Learned estimates of DFT results for known or invented materials:

When Rb₂Mg₂Be₃F₁₂ (No. 198) is calculated with ML-r²SCAN shifted to the HSE06 gap, the energy at which direct absorption first reaches 1 per micrometre is 9.75 eV.
We ran ML-r²SCAN+rVV10 shifted to the HSE06 gap on Cd₃SiAsP₆ (No. 13) and found that its energy at which direct absorption first reaches 1 per micrometre is 1.69 eV.
When Mo₂₅H₃₂F₆NSe₂PRu (No. 1) is calculated with ML-r²SCAN+rVV10 shifted to the HSE06 gap, the energy at which direct absorption first reaches 1 per micrometre is 1.56 eV.
We ran ML-r²SCAN shifted to the HSE06 gap on Mg₃CaNb₂O₉ (No. 164) and found that its energy at which direct absorption first reaches 1 per micrometre is 5.12 eV.